crystal	theory	remark	density [g/cm³]
amorphous Mg–Si–B–O (13.2 at.% Mg, 13.6 at.% Si, 13.2 at.% B and 60.1 at.% O)	ML-r²SCAN+rVV10	a learned potential made the glass	2.44
amorphous Si37Y37Al26 oxide	ML-r²SCAN+rVV10	a learned potential made the glass	3.70
amorphous Ta–Bi–O (19.9 at.% Ta, 12.2 at.% Bi and 67.9 at.% O)	ML-r²SCAN+rVV10	a learned potential made the glass	8.18
amorphous Ta54Ga26W20 oxide	ML-r²SCAN+rVV10	a learned potential made the glass	6.43
amorphous La70Mg30 oxide	ML-r²SCAN+rVV10	a learned potential made the glass	5.63
amorphous GeSbSeS (atomic ratio Ge:Sb:Se:S = 17:12:63:8)	ML-r²SCAN+rVV10	a learned potential made the glass	4.33
amorphous Zr–Sc–O (24.3 at.% Zr, 10.9 at.% Sc and 64.9 at.% O)	ML-r²SCAN+rVV10	a learned potential made the glass	5.07
amorphous Sn–In–Ba–Zn–O (19.8 at.% Sn, 8 at.% In, 7.2 at.% Ba, 3 at.% Zn and 61.9 at.% O)	ML-r²SCAN+rVV10	a learned potential made the glass	6.25
amorphous Ti–Zr–O (19.7 at.% Ti, 13.7 at.% Zr and 66.7 at.% O)	ML-r²SCAN+rVV10	a learned potential made the glass	4.63
amorphous Si81La19 oxynitride with 64% N	ML-r²SCAN+rVV10	a learned potential made the glass	3.75
amorphous Si77Ca23 oxynitride with 19% N	ML-r²SCAN+rVV10	a learned potential made the glass	2.64
amorphous Te68Zr32 oxynitride with 47% N	ML-r²SCAN+rVV10	a learned potential made the glass	5.33
amorphous P19Ge14Te38Se29	ML-r²SCAN+rVV10	a learned potential made the glass	4.64
amorphous Zn45Zr41Si14 oxide	ML-r²SCAN+rVV10	a learned potential made the glass	5.06
amorphous Ge85Si15 oxide	ML-r²SCAN+rVV10	a learned potential made the glass	3.40
amorphous Zn45Sb37Ge18 oxide	ML-r²SCAN+rVV10	a learned potential made the glass	5.60
amorphous Zn86In14 oxide	ML-r²SCAN+rVV10	a learned potential made the glass	5.78
amorphous Sn–Zr–O (22 at.% Sn, 11.3 at.% Zr and 66.7 at.% O)	ML-r²SCAN+rVV10	a learned potential made the glass	6.16
amorphous FeTaHfGa (atomic ratio Fe:Ta:Hf:Ga = 41:28:27:4)	ML-r2SCAN	a learned potential made the glass	12.93
amorphous Zn52Al13Co15Zr20	ML-r2SCAN	a learned potential made the glass	6.87
amorphous FeTe (atomic ratio Fe:Te = 15:85)	ML-r²SCAN+rVV10	a learned potential made the glass	5.69
amorphous Al60Hf40 oxynitride with 28% N	ML-r²SCAN+rVV10	a learned potential made the glass	6.31
amorphous Al47Ti28Hf25 oxide	ML-r²SCAN+rVV10	a learned potential made the glass	5.30
amorphous Al–Zn–Si–O (23.1 at.% Al, 10.1 at.% Zn, 7.3 at.% Si and 59.4 at.% O)	ML-r²SCAN+rVV10	a learned potential made the glass	3.45
amorphous Si–Ca–P–Y–O–N (24.2 at.% Si, 10.5 at.% Ca, 4 at.% P, 1.6 at.% Y, 36.4 at.% O and 23.3 at.% N)	ML-r²SCAN+rVV10	a learned potential made the glass	2.93
amorphous CoMoSiP (atomic ratio Co:Mo:Si:P = 79:6:7:8)	ML-r2SCAN	a learned potential made the glass	8.42
amorphous Ge24Si10Se66	ML-r²SCAN+rVV10	a learned potential made the glass	3.88
amorphous Ga21Bi25Sb25Se29	ML-r²SCAN+rVV10	a learned potential made the glass	6.09
amorphous Si–Y–O–N (30.8 at.% Si, 6.8 at.% Y, 43.7 at.% O and 18.7 at.% N)	ML-r²SCAN+rVV10	a learned potential made the glass	3.12
amorphous Si–B–O–N (27.1 at.% Si, 12.2 at.% B, 37 at.% O and 23.7 at.% N)	ML-r²SCAN+rVV10	a learned potential made the glass	2.37
amorphous Nb–Al–Hf–Si–O (12.1 at.% Nb, 8.5 at.% Al, 7.5 at.% Hf, 4.6 at.% Si and 67.3 at.% O)	ML-r²SCAN+rVV10	a learned potential made the glass	4.97
amorphous InGeSbSe (atomic ratio In:Ge:Sb:Se = 9:24:22:45)	ML-r²SCAN+rVV10	a learned potential made the glass	5.29